# Surrogate-model predictions for materials that may not exist (not first-principles results)

| crystal | symmetry | system | functional | remark | result |
|---|---|---|---|---|---|
| Ga(010)/ZrNCl monolayer contact | - | - | ML-r²SCAN+rVV10 with HSE06 band edges | this method failed a lab check | n-type Schottky barrier height 0.23 eV |
| triclinic PbMn2Te2 | P-1, no. 2 | (02-1) slab | ML-r²SCAN | - | γ_surf 0.25 J/m2 |
| monoclinic VMo2Se8S | P2_1/m, no. 11 | - | ML-r²SCAN+D4 | - | predicted E_g 0.00 eV |
| film of Cs2GeF6(110) (Fm-3m) on AlAs(100) (F-43m) | - | - | ML-r²SCAN+rVV10 with HSE06 band edges | - | band offset VBM(Cs2GeF6) − VBM(AlAs) -6.28 eV |
| tetragonal ZnHgSe2 | I-42d, no. 122 | V_Se^{0} defect, Se-rich | ML-r²SCANh | - | defect formation enthalpy ΔH_f 2.02 eV |
| cubic Cu3Fe21Ga4As4 | F-43m, no. 216 | - | ML-r²SCAN | - | resistivity ρ at 300 K 61 μΩ-cm |
| amorphous Zr91Cu9 oxide | - | - | ML-r²SCAN+rVV10 | a learned potential made the glass | ρ 5.55 g/cm³ |
| rhombohedral K2SiTe3O12 | R-3m, no. 166 | (01-11) slab | ML-r²SCAN | - | γ_surf 1.07 J/m2 |